## ordered GaSb0.5P0.5 in P-4m2, no. 115, T/K = 300
ML-r2SCAN+rVV10 results
kL (no isotope scattering): 29.3 W/(m·K)

## Zn2SeS in P3m1
ML-r2SCAN+rVV10 results
Tr(κL)/3 of the isotopically pure material at 300 K (BTE, r2SCAN functional): 19.4 W/(m·K)

## AuAgGe2S4 in I-4, no. 82, T/K = 300
ML-r2SCAN+rVV10 results
kL (no isotope scattering): 0.36 W/(m·K)

## Mg5Te4O in Imm2, no. 44
ML-DFT (r2SCAN) results
Tr(κL)/3 of the isotopically pure material at 300 K (BTE, r2SCAN functional): 4.4 W/(m·K)

## barium bismuth antimonide Ba3BiSb in P21/c, no. 14, temperature: 300
ML-r2SCAN+rVV10 results
Tr(κL)/3 of the isotopically pure material at 300 K (BTE, r2SCAN functional): 0.55 W/(m·K)

## Cs2Mo2O7 in C2/m, at 300 K
ML-r2SCAN+rVV10 results
kL (no isotope scattering): 0.69 W/(m·K)

## Ga3AlN4 in P-43m, at 300 K
ML-DFT (r2SCAN) results
kL (no isotope scattering): 146 W/(m·K)

## Pt2CoMoO6 in Fm-3m, at 300 K
ML-r2SCAN+U results
kL (no isotope scattering): 17.9 W/(m·K)

## CdMg2CaSe2S2 in P3, no. 143, T/K = 300
ML-DFT (r2SCAN) results
kL (no isotope scattering): 4.1 W/(m·K)

## manganese aluminum nitride MnAl4N5 in I-4, no. 82, T/K = 300
ML-DFT (r2SCAN) results
kL (no isotope scattering): 55 W/(m·K)

## potassium thallium uranium oxide KTl7U2O10 in P1, no. 1, T/K = 300
ML-DFT (r2SCAN) results
kL (no isotope scattering): 0.78 W/(m·K)

## CaCrO4 (calcium chromate) in Cmcm, no. 63, T/K = 300
ML-DFT (r2SCAN) results
kL (no isotope scattering): 4.7 W/(m·K)

## AlPSeS3 in P1
ML-DFT (r2SCAN) results
Tr(κL)/3 of the isotopically pure material at 300 K (BTE, r2SCAN functional): 6.3 W/(m·K)

## SrMo3O14P2 in P21/m, no. 11, T/K = 300
ML-r2SCAN+U results
kL (no isotope scattering): 1.62 W/(m·K)

## silver lithium lutetium fluoride AgLiLuF5 in P21/c, no. 14, T/K = 300
ML-DFT (r2SCAN) results
kL (no isotope scattering): 1.68 W/(m·K)

## CoBO3 in R-3c, temperature: 300
ML-DFT (r2SCAN) results
Tr(κL)/3 of the isotopically pure material at 300 K (BTE, r2SCAN functional): 73 W/(m·K)

## rubidium bismuth oxide RbBiO2 in R-3m, no. 166, T/K = 300
ML-r2SCAN+rVV10 results
kL (no isotope scattering): 3.16 W/(m·K)

## CoLiP3O9 in P212121, no. 19, T/K = 300
ML-r2SCAN+U results
kL (no isotope scattering): 2.09 W/(m·K)

## calcium zirconium selenide Ca6ZrSe8 in Fm-3m, no. 225
ML-DFT (r2SCAN) results
Tr(κL)/3 of the isotopically pure material at 300 K (BTE, r2SCAN functional): 4.5 W/(m·K)

## Ba2B10O17 in P-1, no. 2, T/K = 300
ML-r2SCAN+U results
kL (no isotope scattering): 2.97 W/(m·K)

## Fe2Ga4Ac6Se3S14 in P21/c, no. 14, T/K = 300
ML-DFT (r2SCAN) results
kL (no isotope scattering): 0.72 W/(m·K)

## MgZn5Se2S4 in Pbca, at 300 K
ML-DFT (r2SCAN) results
kL (no isotope scattering): 9.6 W/(m·K)

## La2SiB2O8 in R-3, no. 148, temperature: 300
ML-DFT (r2SCAN) results
Tr(κL)/3 of the isotopically pure material at 300 K (BTE, r2SCAN functional): 6.0 W/(m·K)

## CuSm2B4O10 in P21/c, at 300 K
ML-DFT (r2SCAN) results
kL (no isotope scattering): 6.2 W/(m·K)

## ScSrGe4N7 in P63mc, no. 186, T/K = 300
ML-DFT (r2SCAN) results
kL (no isotope scattering): 7.9 W/(m·K)

## PbTeSe3 in Pnma, no. 62, T/K = 300
ML-r2SCAN+rVV10 results
kL (no isotope scattering): 0.64 W/(m·K)

## AlSiO4 in C2/c, no. 15, T/K = 300
ML-DFT (r2SCAN) results
kL (no isotope scattering): 16.6 W/(m·K)

## ordered Sc0.4Ga0.6N in Imm2, no. 44, T/K = 300
ML-DFT (r2SCAN) results
kL (no isotope scattering): 48 W/(m·K)

## Ga2ZnTeSe3 in P1, no. 1, T/K = 300
ML-r2SCAN+rVV10 results
kL (no isotope scattering): 7.9 W/(m·K)

## Sr2AlPO6 in Ima2, temperature: 300
ML-DFT (r2SCAN) results
Tr(κL)/3 of the isotopically pure material at 300 K (BTE, r2SCAN functional): 2.97 W/(m·K)

## C24H22Na2O12P4 in P-1, no. 2
ML-DFT (r2SCAN) results
Tr(κL)/3 of the isotopically pure material at 300 K (BTE, r2SCAN functional): 1.42 W/(m·K)

## sodium terbium selenide NaTbSe2 in R-3m, no. 166, T/K = 300
ML-r2SCAN+rVV10 results
kL (no isotope scattering): 3.8 W/(m·K)